Estimates for ideal, clean interfaces

| Compound | Functional | Remark | Work of separation W_sep [J m-2] |
|---|---|---|---|
| PtCoO2(0001) (R-3m)/Ni3Se2(01-12) (R32) | ML-r2SCAN+rVV10 | - | 3 |
| VH2(110) (Fm-3m)/YAlO3(100) (Pnma) | ML-r2SCAN+rVV10 | this method failed a lab check: work of separation | 1.76 |
| LaPb3(100) (Pm-3m)/AgSbF6(100) (Ia-3) | ML-r2SCAN+rVV10 | this method failed a lab check: work of separation | 2.68 |
| MoC(10−11) (tungsten carbide type) with a La(001) overlayer | ML-r2SCAN+rVV10 | this method has passed no lab check, and failed one on pairs that react | 3.08 |